Surrogate-model predictions

A missing Hf atom paired with the Cu interstitial in ferroelectric orthorhombic hafnia was studied in ML-HSE06 (remark: shallow levels aren't counted), where its double donor level (+2/+1) above Ev equals 1 eV.

Within surrogate HSE06, P incorporated on the N sublattice paired with Sr incorporated on the Ga sublattice in GaN (gallium nitride) (remark: shallow levels aren't counted) is found to have an acceptor level (0/-1) above Ev of 1.19 eV.

Ti incorporated on the W sublattice paired with a missing S atom in 2H-tungsten disulfide (P63/mmc, hexagonal) was studied in estimated HSE06 (remark: shallow levels aren't counted), where its double acceptor level (-1/-2) above Ev equals 0.74 eV.

B incorporated on the Ga sublattice paired with the Cl interstitial in monoclinic gallium(III) oxide was studied in ML-predicted HSE06 (remark: shallow levels aren't counted), where its acceptor level (0/-1) above Ev equals 3.74 eV.

Within ML-predicted HSE06, Mn incorporated on the Zr sublattice paired with the Cl interstitial in monoclinic zirconium dioxide (P21/c, monoclinic) (remark: shallow levels aren't counted) is found to have a double donor level (+2/+1) above Ev of 0.81 eV.

Within ML-estimated HSE06, C on Al's site next to interstitial Li in α-Al2O3 (R-3c) (remark: shallow levels aren't counted) is found to have a transition level (0/-2) above Ev of 5.53 eV.

Substitutional Bi paired with the Cu interstitial in Si (silicon) was studied in estimated HSE06 (remark: shallow levels aren't counted), where its donor level (+1/0) above Ev equals 0.81 eV.

La incorporated on the Ga sublattice paired with Re incorporated on the Ga sublattice in GaAs (gallium arsenide) was studied in ML-HSE06 (remark: shallow levels aren't counted), where its double donor level (+2/+1) above Ev equals 0.26 eV.

S incorporated on the C sublattice paired with S incorporated on the C sublattice in 4H-silicon carbide was studied in estimated HSE06 (remark: shallow levels aren't counted), where its donor level (+1/0) above Ev equals 2.82 eV.

Hf on B's site next to Y on B's site in h-BN (P63/mmc) was studied in ML-HSE06 (remark: shallow levels aren't counted), where its double donor level (+2/+1) above Ev equals 0.43 eV.

Be incorporated on the Al sublattice paired with interstitial N in AlN (aluminum nitride) was studied in ML-estimated HSE06 (remark: shallow levels aren't counted), where its acceptor level (0/-1) above Ev equals 2.97 eV.

Within ML-HSE06, Ca incorporated on the Si sublattice paired with S incorporated on the O sublattice in quartz (silica) (P3221, trigonal) (remark: shallow levels aren't counted) is found to have a donor level (+1/0) above Ev of 2.67 eV.

Substitutional O paired with the F interstitial in diamond (carbon) was studied in ML-estimated HSE06 (remark: shallow levels aren't counted), where its double acceptor level (-1/-2) above Ev equals 5.24 eV.

Li incorporated on the Mg sublattice paired with Nb incorporated on the Mg sublattice in MgO (magnesium oxide) was studied in ML-estimated HSE06 (remark: shallow levels aren't counted), where its donor level (+1/0) above Ev equals 4.11 eV.